Crystal & Space group & Method & RPBE adsorption energy of O [eV] \\
\hline
(0001) Sr$_2$Ge$_3$O$_8$ surface & P-3 & ML-RPBE & 3.22 \\